Surrogate-model predictions

| Crystal | Theory | Remark | Work of separation [J/m²] |
|---|---|---|---|
| KLaS$_{2}$(10-14) with a FeNi(101) overlayer | ML-predicted r²SCAN+rVV10 | this method failed a lab check: work of separation | 1.3 |